compound	space group	case	method	remark	result
bixbyite gallium oxide	-	O-site vacancy (VO)	ML-PBE0	further charges may be stable	transition level ε(0/−) measured from the VBM 4.98 eV
amorphous Ge51Ta18Ti17Si14 oxide	-	-	ML-r2SCAN+rVV10	a learned potential made the glass	formation energy -2.39 eV per atom
amorphous Sb35S57Te8	-	-	ML-r2SCAN+D3	a learned potential made the glass	estimated E_g excluding tail states 1.43 eV
Si1−xGex (x = 0.75)/GaAs heterojunction, strained to Si0.53125Ge0.46875 (001)	-	-	ML-HSE06+SOC	this method failed a lab check	valence band discontinuity ΔE_v (positive if higher in Si0.25Ge0.75) 0.31 eV
amorphous Ti–Ta–Sr–O (15 at.% Ti, 12.3 at.% Ta, 6 at.% Sr and 66.7 at.% O)	-	-	ML-r2SCAN meta-GGA	a learned potential made the glass	static dielectric constant 21.7
Co2Fe4TeSe5	P-6m2	(10-12) surface	ML-r2SCAN meta-GGA	-	surface formation energy 0.36 J/m^2
amorphous GaBP (atomic ratio Ga:B:P = 41:43:16, ρ = 2.727 g/cm³)	-	-	ML-r2SCAN+rVV10	a learned potential made the glass	formation energy 0.14 eV per atom
ZrAgSi	P-6m2, hexagonal	(0001) facet	ML-r2SCAN meta-GGA	-	workfunction 3.38 eV
Pd3Ge7	Im-3m, cubic	neutral Ge-site vacancy (VGe), germanium-rich environment	ML-r2SCAN meta-GGA	-	energy of formation -0.09 eV
amorphous Si86Mg14 oxynitride with 27% N	-	-	an ML model of a learned potential	-	volumetric mass density 2.56 g/cm^3
NaFePt3O8	Cm, monoclinic	-	ML-HSE06 hybrid DFT	-	estimated VBM–CBM gap 2.69 eV
amorphous GeSiSbTe (atomic ratio Ge:Si:Sb:Te = 44:8:11:37)	-	-	an ML model of a learned potential	-	volumetric mass density 5.15 g/cm^3
PtGaLi	F-43m, cubic	-	ML-r2SCAN meta-GGA	-	estimated VBM–CBM gap 0.00 eV
amorphous Zr57P38Te5 oxide	-	-	ML-r2SCAN+rVV10	a learned potential made the glass	volumetric mass density 4.18 g/cm^3
Sr2Hf6O11N2	Cm, monoclinic	-	ML-r2SCANh	without LO-TO splitting	highest-frequency Γ mode without LO–TO splitting 832 1/cm
α-In2Se3 monolayer (octahedral In down) in contact with Ga(010)	-	-	ML-r2SCAN+rVV10	-	rigid work of separation 1.82 J/m^2
Ti3Au5	Cmcm, orthorhombic	(110) facet	ML-RPBE	-	RPBE-calculated hydrogen adsorption energy ΔE_H* -0.22 eV
ErZnHg2Ge2Ir12	R3m, rhombohedral	-	ML-r2SCAN meta-GGA	-	room-temperature resistivity 78 μΩ cm
CaMnB2O5	P-1, triclinic	(011) facet	ML-r2SCAN+U	-	ionization potential 5.01 eV
β-calcium	-	(110) facet	ML-r2SCAN+rVV10	-	workfunction 2.99 eV
amorphous Hf–La–Sc–O–N (26.1 at.% Hf, 9.4 at.% La, 5.3 at.% Sc, 29.6 at.% O and 29.6 at.% N)	-	-	ML-r2SCAN meta-GGA	a learned potential made the glass	static dielectric constant 24.7
CrN(100) covered by YH2(111)	-	-	ML-r2SCAN+rVV10 with HSE06 band edges	this method failed a lab check	Schottky barrier Φ_n 0.39 eV
amorphous Mg–B–Y–O (32 at.% Mg, 11.6 at.% B, 2.8 at.% Y and 53.6 at.% O)	-	-	ML-r2SCAN+rVV10	a learned potential made the glass	formation energy -2.92 eV per atom
R3c BiAlO3(11-20) on Pnma SrHfO3(101), fit 2	-	-	ML-r2SCAN+rVV10 with HSE06 band edges	-	valence band discontinuity ΔE_v (positive if higher in BiAlO3) 0.24 eV